Output of a DFT surrogate for real and hypothetical materials:

orthorhombic FeCr2O4 in Cmcm, #63 / ML-r2SCAN+U and HSE06 / εs: 14.1
tetragonal NaAuF4 in I4/mcm, #140 / ML-DFT-r2SCAN / εs: 4.86
orthorhombic Ag2ZnI4 in Pmn2_1, #31 / ML-r2SCAN and r2SCAN+rVV10 / εs: 6.34
rhombohedral TiGeO3 in R-3, #148 / ML-r2SCANh / εs: 24.5
Ba2GdPaO6 in Fm-3m / ML-r2SCANh / εs: 30.3
cubic ordered Mg0.125Cd0.875Te in F-43m, #216 / ML-r2SCAN+rVV10 / εs: 9.9
hexagonal Ba3MgTe2S3 in P6_3/m, #176 / ML-r2SCAN and r2SCAN+rVV10 / εs: 12.1
monoclinic Ca2MoO5 in C2, #5 / ML-DFT-r2SCAN / εs: 9.4